Fe5Co2 (space group P-1), (001) surface by ML-DFT (r2SCAN) → workfunction 4.30 eV